Estimates for ideal, clean interfaces

| compound | theory | work of interfacial separation [J/m2] |
|---|---|---|
| YSi2(11-20) (P6/mmm) with an YGe(010) (Cmcm) overlayer | ML-r²SCAN+rVV10 | 1.58 |
| MgO(100) (Fm-3m) with a RbTbSe2(0001) (R-3m) overlayer | ML-r²SCAN+rVV10 | 0.2 |